Approximate values from a learned model for materials that may not exist

CeP2O6F2 [P-3m1]
functional: ML-r2SCAN+rVV10 shifted to the HSE06 gap
refractive index at 589 nm (across c): 1.86

Hf1 Mn1 Zn11 [C2/m]
functional: ML-DFT-r2SCAN
net magnetic moment: 0.000 μB per atom

B13 Nd4 Sb18 Ti30 [P-3]
functional: ML-DFT-r2SCAN
interband ε2 (5 eV): 10.8

(100) O25 P1 Ta9 surface [I-4]
functional: ML-DFT-r2SCAN
filled surface states above valence top: 0.324 eV

Rh2IrGe4 [C2/m]
functional: ML-DFT-r2SCAN
reflectance (633 nm): 48.1 %

Bi2 Co1 Mn2 O14 Te2 [P-1], T = 300 K
functional: ML-r2SCAN+U
four phonon percent of heat carrying phonons scattering: 8.7

Mo1 O5 Si1 [P2_1]
functional: ML-r2SCAN+SOC
valence spin splitting coefficient α: 0.0656 eV Å

PrLaAgSn [F-43m]
functional: ML-DFT-r2SCAN
states at the Fermi level: 0.72 per eV per atom

R-3m RbErS2(10-14) deposited on C2/c niobium pentoxide (100)
functional: ML-r2SCAN+rVV10 with HSE06 band edges
remark: 4f levels left out
conduction offset (film less substrate): 1.73 eV

Hf1 O3 [P2_1/m]
functional: ML-r2SCAN+rVV10
widest phonon gap: 487 cm-1

ordered GdTe0.75Se2.25N5 [P2_12_12_1]
functional: ML-DFT-r2SCAN
largest harvesting figure: 0.46 GPa

Bi1 O2 [P4_2/mnm]
functional: ML-DFT-r2SCAN
cohesive energy with spin-orbit coupling: 3.32 eV/atom

amorphous (ZnO)0.42(HfO2)0.34(TiO2)0.24
functional: ML-r2SCAN+rVV10
remark: a learned potential made the glass
mean coordination of the cations: 5.35

B4 Ni1 Pd2 Rh3 [P-4m2]
functional: ML-DFT-r2SCAN
interband ε2 (1.25 eV): 27.0

Au1 N2 Nb4 S1 [P-6m2]
functional: ML-DFT-r2SCAN
rms Fermi velocity: 4.78 ×10⁵ m/s

Cu1 S2 V1 [R-3m]
functional: ML-r2SCAN+rVV10
net magnetic moment: 0.000 μB per atom

Au4 Sn4 Th3 [I-42m], T = 300 K
functional: ML-DFT-r2SCAN
heat capacity weighted anharmonic linewidth percent of frequency: 1.45

Nb4 Zr1 [R-3m]
functional: ML-DFT-r2SCAN
lowest plasmon: 10.6 eV

Ge1 Mn2 Se4 [I-4]
functional: ML-r2SCAN+rVV10 and r2SCAN
elastic constant (C44): 24.6 GPa

Li1 O4 Pd1 Sc1 [P2_13]
functional: ML-DFT-r2SCAN
r2SCAN gap without the coupling: 1.92 eV

RbKNa2Li12Ti4O16 [I4/m]
functional: ML-r2SCAN shifted to the HSE06 gap
refractive index at long wavelengths: 1.78

ordered Ba0.125Sr0.875Sn8 [I4/mmm]
functional: ML-DFT-r2SCAN
width of hyperbolic range: 0.000 eV

indium phosphide/GaAsSb (Sb content 68.75%) heterojunction grown on InP(001)
functional: ML-HSE06+SOC
predicted first layer's gap: 1.38 eV

Bi1 Ca2 O5 Y1 [P2_1/c]
functional: ML-r2SCAN+SOC
valence spin splitting: 0.00 meV

Cr1 Mn1 Nb1 [Imma]
functional: ML-DFT-r2SCAN
volume: 14.1 Å³ per atom

N2 O7 Ti1 [P4/n]
functional: ML-DFT-r2SCAN
r2SCAN gap without the coupling: 2.89 eV

Al1 Sn7 Zn4 [C2/m]
functional: ML-DFT-r2SCAN
width of hyperbolic range: 0.000 eV

Cd1 F6 U1 [R-3]
functional: ML-r2SCAN+U
longitudinal sound speed: 2.41 km/s

Ca4 Ge1 P3 Sc4 Se4 [R-3m]
functional: ML-DFT-r2SCAN
volume: 22.1 Å³ per atom

IrPtTe4 [P4/mmm]
functional: ML-DFT-r2SCAN
elastic constant (C12): 50 GPa

Ca6 Nb3 O2 [Pmm2]
functional: ML-r2SCAN+rVV10
width of hyperbolic range: 0.000 eV

Na2Ta7Ni2N10 [Pmm2]
functional: ML-DFT-r2SCAN
cohesive energy: 6.60 eV/atom